Learned estimates of DFT results for materials that may not exist (not calculations).

amorphous Si3As22Se31S44 by an ML model of a learned potential => density (d) 3.17 g/cm3
amorphous (Y2O3)0.325(SiO2)0.437(MgO)0.238 by an ML model of a learned potential => density (d) 4.07 g/cm3
amorphous Ga5Ge20As3Te31S41 by an ML model of a learned potential => density (d) 3.95 g/cm3
amorphous Ga16Si27As12Se45 by an ML model of a learned potential => density (d) 3.91 g/cm3
amorphous S86Ta14 oxynitride with 17% N by an ML model of a learned potential => density (d) 3.62 g/cm3
amorphous Si38Sc27Ta27Al8 oxynitride with 22% N by an ML model of a learned potential => density (d) 4.59 g/cm3
amorphous (SiO2)0.649(TiO2)0.27(Ta2O5)0.081 by an ML model of a learned potential => density (d) 3.23 g/cm3
amorphous (SiO2)0.758(Sc2O3)0.118(Ta2O5)0.062(Al2O3)0.062 by an ML model of a learned potential => density (d) 3.02 g/cm3
amorphous Mg51Si49 oxynitride with 40% N by an ML model of a learned potential => density (d) 2.82 g/cm3
amorphous (GeO2)0.788(Y2O3)0.212 by an ML model of a learned potential => density (d) 4.19 g/cm3
amorphous (MgO)0.5(SiO2)0.44(TiO2)0.06 by an ML model of a learned potential => density (d) 2.69 g/cm3
amorphous Si59Sc26Sr15 oxide by an ML model of a learned potential => density (d) 2.97 g/cm3
amorphous Si0.51Ta0.32Sc0.17O1.509N0.377 by an ML model of a learned potential => density (d) 4.49 g/cm3
amorphous Si92Sc8 oxynitride with 14% N by an ML model of a learned potential => density (d) 2.44 g/cm3
amorphous Si0.51Sr0.33Al0.16O0.845N0.496 by an ML model of a learned potential => density (d) 3.43 g/cm3
amorphous Si0.67Ta0.33O1.083N0.722 by an ML model of a learned potential => density (d) 4.53 g/cm3
amorphous (Al2O3)0.416(SiO2)0.54(Sc2O3)0.044 by an ML model of a learned potential => density (d) 2.65 g/cm3
amorphous (GeO2)0.83(Al2O3)0.17 by an ML model of a learned potential => density (d) 3.19 g/cm3
amorphous Mg41Al35Si24 oxide by an ML model of a learned potential => density (d) 2.74 g/cm3
amorphous Al0.59Si0.32La0.09O0.918N0.494 by an ML model of a learned potential => density (d) 3.35 g/cm3
amorphous Ga16Ge17Te50Se17 by an ML model of a learned potential => density (d) 5.12 g/cm3
amorphous (SiO2)0.942(La2O3)0.037(Al2O3)0.021 by an ML model of a learned potential => density (d) 2.47 g/cm3
amorphous Si69Al25Y6 oxynitride with 33% N by an ML model of a learned potential => density (d) 2.86 g/cm3
amorphous As14Ge9Se55S22 by an ML model of a learned potential => density (d) 3.64 g/cm3